Estimated by a model fitted to DFT

estimated r2SCAN+rVV10 predicts that I4/mmm In(101) on Pa-3 PdAs2(111) has a work of separation of 1.69 J/m^2.
estimated r2SCAN+rVV10 predicts that orthorhombic YGe (010) grown on TaN (10$\bar{1}$0) [P$\bar{6}$m2] has a work of separation of 2.19 J/m^2.
estimated r2SCAN+rVV10 predicts that hexagonal Be (10$\bar{1}$1) grown on cubic NiMnSb (110) has a work of separation of 2.64 J/m^2.
estimated r2SCAN+rVV10 predicts that cubic LaPt$_2$ (111) grown on L12 VIr$_3$ (110) has a work of separation of 3.97 J/m^2.